{"formula": "(011̄2)-oriented CoTiF₆ surface", "sg": "R3̄, #148", "case": "from the bulk band edges", "xc": "ML-r2SCAN+U", "VBM depth below vacuum [eV]": 8.3}